## amorphous W0.51Zr0.4Mg0.09Ox
ML-r2SCAN+rVV10 results
remark: a learned potential made the glass
mass per unit volume: 5.59 g/cc

## cubic Ga3 Mg2 Ni6 [Im-3m, #229]
ML-r2SCAN meta-GGA results
E_form: -0.30 eV atom⁻¹

## monoclinic Ca2 Hf1 K2 O10 Ta2 [P21/c, #14]
ML-r2SCAN meta-GGA results
E_form: -3.17 eV atom⁻¹

## hexagonal Ce3 Ge1 Na1 S7 [P63, #173]
ML-r2SCANh results
high-frequency dielectric constant: 5.73

## monoclinic Ce1 Dy1 S3 [P21/m, #11], neutral vacant dysprosium site, Dy-rich
ML-r2SCAN meta-GGA results
energy of formation: 6.72 eV

## amorphous Nb–H (65 at.% Nb and 35 at.% H, ρ = 2.050 g/cm³)
ML-r2SCAN+rVV10 results
remark: a learned potential made the glass
Young's modulus: 134 GPa

## CsIrMgH6 [F-43m]
ML-HSE06 hybrid DFT results
predicted electronic band gap: 4.69 eV

## AgGaSe2 [I-42d], interstitial H, in the growth that favours it most
ML-r2SCAN with HSE06 band edges results
remark: further charges may be stable
formation energy for E_F in the middle of the band gap: 1.50 eV

## monoclinic Sb3 Sc6 Si1 Zn2 [C2/m, #12]
ML-r2SCAN meta-GGA results
modulus of rigidity (G): 40.8 GPa

## triclinic P3 Ru1 [P-1, #2], tin substitutional on phosphorus
ML-r2SCAN with HSE06 band edges results
remark: further charges may be stable
transition level ε(0/−) measured from the VBM: 0.35 eV

## CaGe contact to Ge (100)
ML-r2SCAN meta-GGA results
γ_int: 0.53 J/m2

## tetragonal Hf3 Zn1 [I4/mmm, #139], (116) facet
ML-r2SCAN meta-GGA results
vacuum work function: 3.94 eV

## CdSe/GaSb on Zn0.75Cd0.25Te(001)
ML-HSE06+SOC results
remark: this method failed a lab check
valence-band edge of CdSe above that of GaSb: -1.41 eV

## KMgF3 (100)/AlGaAs2 (001) [zincblende (100)]
ML-r2SCAN+rVV10 with HSE06 band edges results
valence-band edge of KMgF3 above that of AlGaAs2: -4.89 eV

## monoclinic Cu2 Se2 Si1 Te2 Zn1 [C2, #5]
ML-r2SCAN meta-GGA results
ε_∞ (r2SCAN): 9.9

## orthorhombic Ag1 Er1 Ni1 [Pnma, #62], (012) facet
ML-r2SCAN meta-GGA results
surface energy γ: 1.30 J/m2

## hexagonal C6H9N3S3 [P63/m, #176]
ML-r2SCAN meta-GGA results
average lattice thermal conductivity κ_L at 300 K without isotope scattering (Boltzmann transport equation, r2SCAN): 1.94 W/(m·K)

## orthorhombic Cu2 Hg1 S4 Si1 [Pmn21, #31], neutral vacant mercury site, Hg-rich
ML-r2SCAN meta-GGA results
energy of formation: 0.83 eV

## BaAl2Te2O2 [Cccm]
ML-r2SCAN and r2SCAN+rVV10 results
static ε_r: 9.8

## PtGa2 contact to 4H-SiC (000-1)
ML-r2SCAN with HSE06 band edges results
remark: this method failed a lab check
Schottky barrier to the conduction band: 1.40 eV

## Cd (0001)/BaO (110) (rock salt type)
ML-r2SCAN+rVV10 results
remark: this method failed a lab check
ideal work of separation: 0.98 J/m2

## Ca2BeO3 [Cmcm], (001) surface, from the bulk band edges
ML-r2SCAN meta-GGA results
IP: 5.01 eV

## NiCo2RhO6 [R3]
ML-r2SCAN+U results
bulk modulus B_0: 221 GPa

## monoclinic Bi1 Cs3 Zn1 [P21/m, #11], (011) facet
ML-r2SCAN+rVV10 results
surface energy γ: 0.22 J/m2

## cubic Ag6 O1 S1 Te1 [P213, #198]
ML-r2SCAN meta-GGA results
ε_∞ (r2SCAN): 11.2

## tetragonal Mo1 O6 Y1 Zn2 [I41/acd, #142]
ML-r2SCAN meta-GGA results
electron band mass: 3.4 mₑ

## CuAu (101)/N-terminated TaN (11−21) (ε-TaN structure)
ML-r2SCAN+rVV10 results
remark: this method failed a lab check
ideal work of separation: 2.16 J/m2

## amorphous Hf-Ta-B-Zr-O-N (cation ratio Hf:Ta:B:Zr = 71:17:8:4, N/(N+O) = 0.16)
ML-r2SCAN+rVV10 results
remark: a learned potential made the glass
mass per unit volume: 8.90 g/cc

## In(101) on Sc2O3(110) (bixbyite structure)
ML-r2SCAN+rVV10 with HSE06 band edges results
Schottky barrier to the conduction band: 1.93 eV

## monoclinic Li2GeO3 (lithium metagermanate) [C2/m, #12], (101) facet, from the bulk band edges
ML-HSE06 hybrid DFT results
IP: 7.61 eV

## tetragonal Hf1 Ir8 Si3 Sr1 [I4/mmm, #139]
ML-r2SCAN meta-GGA results
modulus of rigidity (G): 105 GPa

## monoclinic Bi1 Ge1 I1 Se2 [C2/m, #12], at 300 K
ML-r2SCAN+rVV10 results
phonon thermal conductivity of the isotopically pure crystal: 1.09 W/(m·K)